Source of all values: a machine-learned model estimating the named method's output, not calculations or measurements. Some random noise has been added.

The total binding energy (neutral cluster relative to all its separate neutral parts, positive if bound) that ML-HSE06 assigns to a dopant-vacancy complex of composition Se3NV in silicon is 10.4 eV.
Next is one vanadium atom in place of a host Ge atom as a nearest neighbour of an extra S atom between lattice sites in germanium, where ML-HSE06 puts the neutral complex binding energy at 1.5 eV.
The neutral-pair binding energy for Ca at a site normally held by Si with C at a site normally held by Si as its nearest neighbour in SiGe, ordered as zinc blende (the real alloy is random), according to ML-HSE06, is 0.5 eV.
Result for the O_i defect immediately neighbouring Cu occupying one Ge site in SiGe, ordered as zinc blende (the real alloy is random) (remark: all defects neutral), ML-HSE06 level, defect-pair binding energy: 0.8 eV.
For the Ni_Ge substitutional defect paired with interstitial Cr at nearest-neighbour distance in SiGe, ordered as zinc blende (the real alloy is random), ML-HSE06 gives the neutral complex binding energy as 1.97 eV.
For a system consisting of a single S3V defect in Si after capturing an extra Zn atom between lattice sites, the ML-HSE06 sequential binding energy (energy with which the preformed neutral cluster holds one further neutral interstitial) is 2.6 eV.
Within the ML-HSE06 approximation, the complex binding energy (sum of the two neutral formation energies minus that of the neutral pair) for the V_Si defect next to the Be_Ge substitutional defect in SiGe, ordered as zinc blende (the real alloy is random) takes the value 1.2 eV.
ML-HSE06 | the Mn interstitial with Al at a site normally held by Si as its nearest neighbour in SiGe, ordered as zinc blende (the real alloy is random) | neutral-state binding energy | 1.4 eV
The ML-HSE06 trap binding energy (last interstitial only, all species neutral, positive if trapped) for the Cu interstitial attached to a vacancy whose nearest neighbours include one N in germanium is about 3.6 eV.
Within ML-HSE06, the binding energy (separated minus paired, all defects neutral) for N occupying one Ge site and interstitial Hf in adjacent positions in the SiGe, ordered as zinc blende (the real alloy is random) lattice comes to 2.63 eV.
Evaluating the defect-defect binding energy for substitutional C and interstitial Cl in adjacent positions in the germanium lattice (remark: all defects neutral) with ML-HSE06 gives about 0.2 eV.
According to ML-HSE06, the pair binding energy (neutral charge states, negative if unbound) for Sr at a site normally held by Ge in the first coordination shell of a single vanadium atom replacing Si in SiGe, ordered as zinc blende (the real alloy is random) equals about 3.2 eV.
